Surrogate-model predictions

formula	space group	system	theory	remark	transition level above valence band (-1/-2) [eV]
orthorhombic HfO2	Pca2_1, #29	Co–Si complex (Co_i–Si_O)	ML-hybrid DFT (HSE06)	shallow levels aren't counted	4.85